Machine-learning estimates, not calculations

zircon, ZrSiO4, first-neighbour pair formed by Ge occupying one Zr site and substitutional Nb on the Zr site by estimated HSE06 → binding energy of the complex formed via Ge_Zr(-2) + Nb_Zr(-1) → Ge_Zr–Nb_Zr(-3) -0.29 eV